Rough figures, taken from calculations and perturbed at random

4H-SiC, 1NN complex of the Ge_Si substitutional defect with one H atom in an interstitial position by approximate HSE06 => Fermi-level-dependent binding energy at the valence band's top -0.14 eV
silicon, nearest-neighbor pair of a Sn atom occupying a Si site and substitutional Al on the Si sublattice by approximate HSE06 (remark: Al_Si–Sn_Si(0) may not be converged) => binding energy with pair and constituents neutral 0.46 eV
m-HfO2, complex of Sn on the Hf site and an extra, interstitial O atom by approximate HSE06 => fixed-charge binding energy for Sn_Hf(0) + O_i(+2) → Sn_Hf–O_i(+2) 0.8 eV
InGaZnO4 (space group P2/m), Sn on Ga's site next to interstitial H, an ordered alloy by approximate HSE06 => fixed-charge binding energy for Sn_Ga(+1) + H_i(+1) → Sn_Ga–H_i(+2) -0.35 eV